# Values estimated by a neural network for possibly hypothetical materials (not first-principles results)

We ran ML-r²SCAN+rVV10 on CsDyIn2Sb8 (C2) (remark: 4f levels left out) and found that its predicted band gap is 0.81 eV.
When glassy Mg$_{32.6}$W$_{8.7}$O$_{58.7}$ is calculated with ML-r²SCAN with HSE06's shift (remark: a learned potential made the glass; this method failed a lab check), the predicted Tauc gap is 4.39 eV.